Surrogate-model predictions

Task: estimate the ML-predicted HSE06 result for a complex of Cd on the Ga site and Mo on the Ga site in zinc-blende GaP (F4̄3m, no. 216).
Answer: Eb (Cd_Ga′ + Mo_Ga× → (Cd_Ga-Mo_Ga)′, positive means attraction) 0.12 eV

Task: estimate the ML-estimated r²SCAN result for Si-vacancy-assisted migration of Si-site Fe in 4H-SiC (+1 charge state).
Answer: migration barrier 5.13 eV